Cu3Au(111)/CuAl2-structured Ni2B(101)
functional: ML-r2SCAN+rVV10
spacing: 1.75 Å

La3CuSnS7 (10-10) (space group P63, no. 173)
functional: ML-r²SCAN
tensile surface stress averaged over directions: 0.64 N/m

SbP2 (space group C2/m, no. 12)
functional: ML-r2SCAN+rVV10
resistivity times mean free path along best axis: 22.9 ×10⁻¹⁶ Ω m²

ZnCu2Ni5Ir (space group P1, no. 1)
functional: ML-r²SCAN
mean interband ε2 from 800 to 2500 nm: 64.9

CuPuNSe (space group R-3m)
functional: ML-r²SCAN
colour CIELAB (L*): 57.7

Te6H14Cl2CaP2O4 (space group P21, no. 4)
functional: ML-r2SCAN+rVV10 shifted to the HSE06 gap
refractive index at long wavelengths: 2.15

Ti4Al (space group Imma, no. 74)
functional: ML-r²SCAN
states at the Fermi level: 0.77 per eV per atom

LaRhTeO6 (space group P-31c, no. 163)
functional: ML-r2SCAN shifted to the HSE06 gap
onset of direct absorption at 1 per μm: 4.08 eV